Surrogate-model predictions

## α-quartz SiO2 (P3221, #154), B_Si-Li_Si
ML-predicted HSE06 results
remark: shallow levels aren't counted
(-3/-2) defect level above the top of the valence band: 4.64 eV

## anatase TiO2 (I41/amd, #141), Y_Ti-Mn_i
ML-predicted HSE06 results
binding energy (Fermi energy at mid-gap, isolated defects minus complex): 0.41 eV

## alpha-Al2O3 (R-3c), Ga on O's site next to Ta on Al's site
ML-HSE06 results
binding energy ((Ga_O–Ta_Al)^0 formed from Ga_O^-1 + Ta_Al^+1, isolated defects minus complex): 2.5 eV

## GaAs, Fe_Ga-Li_i
ML-HSE06 results
binding energy (Fermi energy at the valence band edge, isolated defects minus complex): 0.12 eV